{"formula": "Ce6DyZr10OsO36", "sg": "P222, no. 16", "xc": "ML-HSE06", "remark": "4f levels left out", "predicted least direct gap [eV]": 2.51}
{"formula": "Mg2MnPoO6", "sg": "I4/mmm", "xc": "ML-r2SCAN+U", "predicted least direct gap [eV]": 0.83}
{"formula": "K2SnSe3", "sg": "P2_1, no. 4", "xc": "ML-r2SCAN+rVV10", "predicted least direct gap [eV]": 2.06}
{"formula": "Cu6Fe2SnO8", "sg": "P-4m2, no. 115", "xc": "ML-HSE06", "predicted least direct gap [eV]": 1.64}
{"formula": "Nd4H6N10", "sg": "P-62m", "xc": "ML-HSE06", "remark": "4f levels left out", "predicted least direct gap [eV]": 2.62}
{"formula": "Cu2GeTe3", "sg": "Cmc21", "xc": "ML-HSE06", "predicted least direct gap [eV]": 0.57}
{"formula": "CaBi2PdO6", "sg": "R3, no. 146", "xc": "ML-HSE06", "predicted least direct gap [eV]": 2.46}
{"formula": "La7GeBO13", "sg": "P1, no. 1", "xc": "ML-HSE06", "predicted least direct gap [eV]": 4.16}
{"formula": "RbBiO2", "sg": "Ama2, no. 40", "xc": "ML-r2SCAN", "predicted least direct gap [eV]": 2.81}
{"formula": "Cs5NpI3O2F22", "sg": "Cmcm, no. 63", "xc": "ML-r2SCAN+rVV10", "predicted least direct gap [eV]": 1.79}
{"formula": "C4H16Ga2NbN4S4", "sg": "C2/c, no. 15", "xc": "ML-HSE06", "predicted least direct gap [eV]": 2.32}
{"formula": "Fr2TlInF6", "sg": "C2/c, no. 15", "xc": "ML-HSE06", "predicted least direct gap [eV]": 5.52}